Estimates from a network trained on simulations (not simulated directly):

the junction between LaScO$_{3}$ and PbSn$_{x}$Ti$_{1-x}$O$_{3}$ (x = 0.5), (001) orientation, at the in-plane lattice constant of PrScO$_{3}$ was studied in an ML model of a dielectric-dependent hybrid with spin–orbit coupling (remark: this method failed a lab check), where its valence band step from the second layer to the first layer equals -0.85 eV.